Estimates, from a fitted model

# ML-estimated band gap E_g [eV]; ML-estimated formation enthalpy [eV/atom]
Na0.2K0.8YTe4O10, 3.78 -1.75
Sn2InRbO6, 3.35 -1.96
InO0.94S0.06, 1.85 -1.56
Dy4Se0.03Te2.97S4, 1.39 -1.92
Na3MgB5O10, 4.51 -2.62
TbRb2KCl6, 6.41 -2.44
Fe0.94Er0.06Cl3, 2.27 -1.12
PtHg2BaS2O3, 1.65 -1.14